None of the values below was calculated or measured; each is a machine-learned estimate of what the named method would yield. Some random noise has been added.

In the case of Mg on a host lattice site at the buried interface of SrGe (relaxed from COD 2311053)-covered Si(110) (remark: an idealized interface), the segregation energy from ML-predicted r2SCAN is -2.7 eV.
In the case of the 1NN complex of the Pd-on-Ge substitution with F occupying one Si site in SiGe (F-43m), the pair binding energy (energy of the isolated neutral defects minus that of the neutral pair) from ML-predicted HSE06 is 1.92 eV.
Here the defect-pair binding energy (all species neutral, positive for attraction) for a defect pair in monolayer WSe2 with an adsorbed Cl atom next to an extra Hf atom on the monolayer is given by ML-predicted HSE06 as 3.8 eV.
For a system consisting of the interface between Ag(111) and rock salt-type TiN(001) containing C impurities at 7.1e14 cm⁻² (remark: not checked against measurements), the ML-predicted r2SCAN impurity-modified work of separation is 0.9 J/m².
Note that the ML-predicted r2SCAN relaxed work of separation (impurity left on the energetically preferred surface) for the NiAl(110)/molybdenum disilicide-type WSi2(001) interface with 0.50 ML of Al (remark: not checked against measurements) is 2.2 J/m².
ML-predicted HSE06 | a complex of one vacancy and two C on adjoining lattice sites in Si with an extra Al atom between lattice sites attached | attachment energy (one extra neutral interstitial joining a neutral cluster, positive if bound) | 6.29 eV
For Rh(001) deposited over 2.3 atoms/nm² of P on Ti2N(111) (anti-rutile structure) (remark: not checked against measurements), the ML-predicted r2SCAN film-substrate work of separation (including relaxation, with the impurity remaining on the surface where it is more stable) is 3.4 J/m².
If you need the binding energy (energy released when two neutral defects form a neutral pair) for the Ni-on-Cd substitution and the Co-on-Cd substitution side by side in zinc-blende CdTe, ML-predicted HSE06 gives 0.7 eV.
ML-predicted HSE06 | GaN containing Ag on the Ga sublattice and one Ge atom in place of a host Ga atom as nearest neighbours | pair binding energy (energy of the isolated neutral defects minus that of the neutral pair) | about 2.8 eV
The ML-predicted HSE06 capture energy (drop in energy on adding one neutral interstitial to the neutral cluster) for an interstitial Ti atom attached to a complex of one vacancy and four In on adjoining lattice sites in silicon is 1.3 eV.
Next is the nearest-neighbour configuration of substitutional Be on the B site and Ni occupying one B site in BN (F-43m) (remark: all defects neutral), where ML-predicted HSE06 puts the defect-defect binding energy at 1.1 eV.
The value we adopt for the ML-predicted HSE06 binding energy (neutral pair relative to its separate neutral parts, positive if bound) of silicon containing substitutional S and Zr on a host lattice site as nearest neighbours is 1.4 eV.
The table lists the ML-predicted r2SCAN segregation energy (minimum dopant energy over interface sites minus its energy within the semiconductor) for the HfZn2/Si(001) interface with one Cl atom in an interstitial position (remark: an idealized interface) as -1.7 eV.
For a system consisting of Sb(0001) on CoSi2(110) (fluorite structure) with B at 1.29 monolayer coverage where the two meet (remark: this method has passed no lab check, and failed one on pairs that react), the ML-predicted r2SCAN+rVV10 impurity-modified work of separation is 0.8 J/m2.
Applied to the Co interstitial next to an extra Al atom between lattice sites in germanium (remark: all defects neutral), ML-predicted HSE06 gives the binding energy as 1.4 eV.
The ML-predicted HSE06 data give the neutral-state binding energy for the nearest-neighbour pair of a single O atom replacing As and an interstitial Co atom in InGaAs2 as 0.84 eV.
